Values estimated by a neural network for possibly hypothetical materials.

| crystal | space group | method | electron density-of-states effective mass [m_0] |
|---|---|---|---|
| GdYF6 | P42/m | ML-r²SCAN | 42 |